Fe2CsTe2 (#187) by ML-r2SCAN → electron effective mass m* 3.2 m₀